Surrogate-model predictions for known or invented materials.

SnS (Ama2), (010) surface by ML-r2SCAN+rVV10 -> ionization energy 4.74 eV
barium calcium iron oxide (BaCaFe2O5) (P4/mmm, #123), (113) slab by ML-r2SCAN+U+rVV10 -> ionization energy 4.33 eV
titanium tungsten nitride (Ti3WN6) (Cmc2_1, #36), (130) slab by ML-DFT (r2SCAN) -> ionization energy 5.67 eV
SrSi(BO3)2 (R-3, #148), (10-14) slab by ML-DFT (r2SCAN) -> ionization energy 6.62 eV
yttrium carbide (YC2) (C2/m, #12), (010) slab by ML-DFT (r2SCAN) -> ionization energy 3.66 eV
lithium gallium sulfide (LiGaS2) (Pmc2_1, #26), (010) slab by ML-DFT (r2SCAN) -> ionization energy 6.08 eV
Sn2IF3 (C222_1, #20), (110) slab by ML-DFT (r2SCAN) -> ionization energy 5.96 eV
bismuth telluride (Bi2Te3) (P-3c1, #165), (11-26) slab by ML-r2SCAN+D4 -> ionization energy 5.20 eV
RbAsO3 (R-3c, #167), (10-14) slab by ML-r2SCAN+rVV10 -> ionization energy 6.41 eV
Mg4Hg3Te2SeS4 (C222_1, #20), (101) slab by ML-DFT (r2SCAN) -> ionization energy 5.87 eV
lithium radium phosphide (Li2RaP2) (I4/mmm, #139), (110) slab by ML-DFT (r2SCAN) -> ionization energy 2.82 eV
Ac5Sc3Ge3O18 (P-1, #2), (010) slab by ML-DFT (r2SCAN) -> ionization energy 5.87 eV
strontium zinc oxide (Sr4ZnO5) (I4, #79), (130) slab by ML-r2SCAN+rVV10 -> ionization energy 3.71 eV
C11H11ClN2O2S (P-1), (120) surface by ML-DFT (r2SCAN) -> ionization energy 5.60 eV
sodium bismuth aluminum selenide (Na2BiAlSe4) (P2/c, #13), (011) slab by ML-DFT (r2SCAN) -> ionization energy 5.06 eV
TlH5C10Cl4O4 (P6_3, #173), (11-20) slab by ML-DFT (r2SCAN) -> ionization energy 6.19 eV
Ga4SiSb2Te (I-42m), (102) surface by ML-r2SCAN+rVV10 -> ionization energy 4.91 eV
BaSrInNbO6 (F-43m, #216), (110) slab by ML-DFT (r2SCAN) -> ionization energy 5.94 eV
sodium niobium selenide (NaNbSe2) (Ima2, #46), (010) slab by ML-DFT (r2SCAN) -> ionization energy 3.09 eV
calcium magnesium sulfide (Ca2MgS3) (Immm, #71), (112) slab by ML-DFT (r2SCAN) -> ionization energy 5.21 eV
K2Mg3GeP4 (C222), (010) surface by ML-DFT (r2SCAN) -> ionization energy 2.50 eV
CdSnP2 (P-4m2), (112) surface by ML-DFT (r2SCAN) -> ionization energy 5.35 eV
CsBrF6 (R-3, #148), (11-20) slab by ML-DFT (r2SCAN) -> ionization energy 8.25 eV
strontium lanthanum selenide (SrLa2Se4) (Fddd, #70), (211) slab by ML-DFT (r2SCAN) -> ionization energy 5.16 eV